| compound | space group | functional | bulk modulus [GPa] |
|---|---|---|---|
| cubic Zr₂CrAl | Fm3̄m, cubic | ML-r2SCAN | 104 |